Properties predicted by machine learning for possibly hypothetical materials (not first-principles results):

When RuFeP$_{4}$ (space group P2/m) is calculated with ML-GW (G0W0@r2SCAN), the predicted direct band gap is 1.17 eV.
We ran ML-hybrid DFT (HSE06) on YLa$_{4}$NO$_{10}$ (space group P2$_{1}$/m) and found that its predicted direct band gap is 3.69 eV.
We ran ML-DFT (r2SCAN) on ZnSrO$_{2}$ (space group I4$_{1}$/amd) and found that its predicted direct band gap is 2.46 eV.
When MgTi2O5 (space group Pnma) is calculated with ML-r2SCANh, the predicted direct band gap is 4.58 eV.
When Si$_{16}$H$_{20}$Cl$_{2}$N$_{4}$O$_{4}$ (space group C2) is calculated with ML-hybrid DFT (HSE06), the predicted direct band gap is 3.86 eV.
We ran ML-DFT (r2SCAN) on GaPrLi$_{2}$S$_{4}$ (space group P6$_{3}$/m) (remark: 4f levels left out) and found that its predicted direct band gap is 2.57 eV.
When Sm2Mo2O7 (space group I41/a) is calculated with ML-r2SCAN+U (remark: 4f levels left out), the predicted direct band gap is 1.09 eV.
We ran ML-DFT (r2SCAN) on Gd$_{2}$Ca$_{2}$Sr$_{2}$TeO$_{10}$ (space group P-1) and found that its predicted direct band gap is 3.80 eV.